Surrogate-model predictions

Crystal & Method & Remark & Result \\
\hline
fcc Rh(110) on a monoclinic Bi2In4S9(100) substrate & surrogate r2SCAN+rVV10 & this method failed a lab check: work of separation & interface separation energy 1.7 J/m^2 \\
cubic LaRu2(111) on a L10 MnPt(110) substrate & surrogate r2SCAN+rVV10 & - & interface separation energy 3 J/m^2 \\
tetragonal W5Si3(101) on a tetragonal Mo5Si3(101) substrate & surrogate r2SCAN+rVV10 & - & interface separation energy 5.68 J/m^2 \\
I4/mcm Mo5Ge3(110) on I4/mmm Mn2Au(001) & surrogate r2SCAN+rVV10 & - & interface separation energy 3.53 J/m^2 \\
Pm-3n V3Sn(100) on Fm-3m CaTe(100) & surrogate r2SCAN+rVV10 & this method failed a lab check: work of separation & interface separation energy 0.89 J/m^2 \\
Pb(111)–HfSiO4(101) (zircon type) interface & surrogate r2SCAN+rVV10 & this method failed a lab check: a work of adhesion's change between two substrates & work of interfacial separation per unit area 0.71 J/m^2 \\
tetragonal AgAlSe2(101) on a tetragonal LaOF(100) substrate & surrogate r2SCAN+rVV10 & - & interface separation energy 1.01 J/m^2 \\
cubic YB6(110) on a monoclinic Pt3Si(10-1) substrate & surrogate r2SCAN+rVV10 & - & interface separation energy 3.26 J/m^2 \\